Crystal	Space group	Method	Electronic dielectric permittivity ε_el (r2SCAN meta-GGA)
Ba3NdY2Al3O12	I4mm	ML-r²SCAN	4.0